Co3Ag on hafnium oxide; ML-DFT (r2SCAN) (remark: a learned potential made the glass); unrelaxed Wad: 0.85 J/m^2
LuOs on hafnium oxide; ML-DFT (r2SCAN) (remark: a learned potential made the glass); unrelaxed Wad: 3.59 J/m^2
largely disordered ReIn on alumina, interfacial oxygen 4.5 nm⁻²; ML-DFT (r2SCAN) (remark: a learned potential made the glass); unrelaxed Wad: 1.85 J/m^2
Bi3Nb on alumina, interfacial oxygen 7 nm⁻²; ML-DFT (r2SCAN) (remark: a learned potential made the glass); unrelaxed Wad: 1.93 J/m^2
Fe3Hf on silica; ML-DFT (r2SCAN) (remark: a learned potential made the glass); unrelaxed Wad: 2.32 J/m^2
Pb3Ir on silica; ML-DFT (r2SCAN) (remark: a learned potential made the glass); unrelaxed Wad: 0.06 J/m^2
Mn3W on alumina; ML-DFT (r2SCAN) (remark: a learned potential made the glass); unrelaxed Wad: 2.32 J/m^2
largely disordered WY on alumina; ML-DFT (r2SCAN) (remark: a learned potential made the glass); unrelaxed Wad: 4.21 J/m^2
largely disordered Cu3Pt on alumina, interfacial oxygen 2 nm⁻²; ML-DFT (r2SCAN) (remark: a learned potential made the glass); unrelaxed Wad: 1.87 J/m^2
MgTi on hafnium silicate; ML-DFT (r2SCAN) (remark: a learned potential made the glass); unrelaxed Wad: 1.57 J/m^2
Ta3Lu on alumina, interfacial oxygen 7 nm⁻²; ML-DFT (r2SCAN) (remark: a learned potential made the glass); unrelaxed Wad: 2.69 J/m^2
crystalline Ti3HfN4 on amorphous HfO2; ML-DFT (r2SCAN) (remark: a learned potential made the glass); unrelaxed Wad: 2.01 J/m^2
TaPt on amorphous Al2O3 with 7 O/nm² between them; ML-DFT (r2SCAN) (remark: a learned potential made the glass); unrelaxed Wad: 2.46 J/m^2
Pd3Ni on alumina, interfacial oxygen 2 nm⁻²; ML-DFT (r2SCAN) (remark: a learned potential made the glass); unrelaxed Wad: 1.62 J/m^2
crystalline Ta3Ca on silica; ML-DFT (r2SCAN) (remark: a learned potential made the glass); unrelaxed Wad: 3.16 J/m^2
AlCd on amorphous Al2O3 with 4.5 O/nm² between them; ML-DFT (r2SCAN) (remark: a learned potential made the glass); unrelaxed Wad: 2.95 J/m^2
NiTl on amorphous HfO2 with 7 O/nm² between them; ML-DFT (r2SCAN) (remark: a learned potential made the glass); unrelaxed Wad: 2.00 J/m^2
Ga3W on hafnium oxide; ML-DFT (r2SCAN) (remark: a learned potential made the glass); unrelaxed Wad: 0.81 J/m^2
Al3Au on alumina; ML-DFT (r2SCAN) (remark: a learned potential made the glass); unrelaxed Wad: 1.76 J/m^2
largely disordered La3Ru on alumina, interfacial oxygen 2 nm⁻²; ML-DFT (r2SCAN) (remark: a learned potential made the glass); unrelaxed Wad: 3.56 J/m^2
Ti3Re on zirconia; ML-DFT (r2SCAN) (remark: a learned potential made the glass); unrelaxed Wad: 4.21 J/m^2
largely disordered SrZr on zirconia; ML-DFT (r2SCAN) (remark: a learned potential made the glass); unrelaxed Wad: 3.89 J/m^2
crystalline MoScC2 on hafnium silicate, interfacial oxygen 4.5 nm⁻²; ML-DFT (r2SCAN) (remark: a learned potential made the glass); unrelaxed Wad: 2.07 J/m^2
crystalline Ta3Ti on amorphous ZrO2; ML-DFT (r2SCAN) (remark: a learned potential made the glass); unrelaxed Wad: 3.95 J/m^2